Machine-learning estimates, not calculations

We ran ML-r2SCAN+rVV10 on the CoAl(110)–Ti-ended Mn5Si3-type Ti₅Si₃(0001) interface (remark: this method has passed no lab check, and failed one on pairs that react) and found that its work of interfacial separation per unit area is 3.1 J m⁻².

When a film of tetragonal CoPt(001) on orthorhombic BaCO₃(101) is calculated with ML-r2SCAN+rVV10 (remark: this method failed a lab check: work of separation), the interface separation energy is 0.8 J m⁻².

When a film of cubic HoMg(100) on monoclinic Cu₆Sn₅(001) is calculated with ML-r2SCAN+rVV10, the interface separation energy is 2.8 J m⁻².

When a film of cubic SnTe(100) on hexagonal GdInO₃(101̄0) is calculated with ML-r2SCAN+rVV10, the interface separation energy is 0.9 J m⁻².